Surrogate-model predictions

crystal; theory; remark; interfacial work of separation [J m-2]
ThP(100) deposited on Ti2C(100); ML-predicted r²SCAN+rVV10; -; 2.3
CuFeO2(01-12) deposited on InAs(100); ML-predicted r²SCAN+rVV10; -; 0.9
Cu(100) deposited on PtSi(101); ML-predicted r²SCAN+rVV10; -; 3
MgSiAs2(101) deposited on SnSe(010) [Cmcm]; ML-predicted r²SCAN+rVV10; -; 0.5
Ni3C(11-23) deposited on RuP2(010); ML-predicted r²SCAN+rVV10; this method failed a lab check: work of separation; 3.3
Li3Sb(111) deposited on Na2Se(111); ML-predicted r²SCAN+rVV10; -; 0.7
ZnF2(100) deposited on ZrSiO4(110); ML-predicted r²SCAN+rVV10; -; 2
SrMg(100) deposited on Rb2Se(111); ML-predicted r²SCAN+rVV10; this method failed a lab check: work of separation; 0.5
Ca3WO6(10-1) deposited on CaP(10-10); ML-predicted r²SCAN+rVV10; -; 2.2
I4/mcm Ir3Si(001) on Pnma NaMgF3(010); ML-predicted r²SCAN+rVV10; this method failed a lab check: work of separation; 0.8
bcc W(110) deposited on Na2Te(110); ML-predicted r²SCAN+rVV10; this method failed a lab check: work of separation; 1.1
I4/mmm ZrAl3(001) on Fd-3m LaPt2(100); ML-predicted r²SCAN+rVV10; -; 3.5
LaSn3(110) deposited on LaNi2(100); ML-predicted r²SCAN+rVV10; -; 2.4
Al(001) on top of Mo2N(101); ML-predicted r²SCAN+rVV10; this method has passed no lab check, and failed one on pairs that react; 3.2
TmIn3(111) deposited on bcc W(110); ML-predicted r²SCAN+rVV10; -; 3.2
TiO2(101) [I41/amd] deposited on Sm2O2S(0001); ML-predicted r²SCAN+rVV10; -; 1.3
C2/m CuAl(10-1) on P6/mmm YCu5(10-10); ML-predicted r²SCAN+rVV10; -; 3.2
Ba(110) on top of ReB2(11−20); ML-predicted r²SCAN+rVV10; this method has passed no lab check, and failed one on pairs that react; 2.4
Cmcm ScSi(001) on P42/mnm MgF2(100); ML-predicted r²SCAN+rVV10; this method failed a lab check: work of separation; 0.7
CrB4(101) deposited on ZrGe(110); ML-predicted r²SCAN+rVV10; -; 2.4
Ce(001) on top of SrMoO4(112); ML-predicted r²SCAN+rVV10; this method failed a lab check: a work of adhesion's change between two substrates; 2.1
hexagonal CdSe(10-10) deposited on Ag4SiO4(101); ML-predicted r²SCAN+rVV10; -; 1
P-62m Pd2Si(11-21) on Cmcm MgTi2O5(001); ML-predicted r²SCAN+rVV10; this method failed a lab check: work of separation; 1.5
P63/mmc MoTe2(0001) on C2/c ZnSiO3(010); ML-predicted r²SCAN+rVV10; -; 0.3